compound; functional; remark; static k value
melt-quenched amorphous Hf–B–Al–O (25.5 at.% Hf, 6.6 at.% B, 2.8 at.% Al and 65.1 at.% O); ML-r²SCAN; a learned potential made the glass; 15.5
melt-quenched amorphous Lu–Ta–B–Al–O (21.8 at.% Lu, 9.1 at.% Ta, 3.3 at.% B, 2.2 at.% Al and 63.6 at.% O); ML-r²SCAN; a learned potential made the glass; 15.1
melt-quenched amorphous Si–Ge–Sr–O–N (23.8 at.% Si, 10 at.% Ge, 3.3 at.% Sr, 46.5 at.% O and 16.3 at.% N); ML-r²SCAN; a learned potential made the glass; 6.77
amorphous Si65Hf35 oxide; ML-r²SCAN; a learned potential made the glass; 6.93
amorphous Zn78In16Nb6 oxide; ML-r²SCAN; a learned potential made the glass; 14.5
melt-quenched amorphous Zr–Hf–Si–O (15 at.% Zr, 9.7 at.% Hf, 8.7 at.% Si and 66.7 at.% O); ML-r²SCAN; a learned potential made the glass; 15.6
amorphous Ge31Sb12S16Sc41; ML-r²SCAN; a learned potential made the glass; 21.8
melt-quenched amorphous Ta–Bi–O (20.1 at.% Ta, 11.8 at.% Bi and 68.1 at.% O); ML-r²SCAN; a learned potential made the glass; 23.9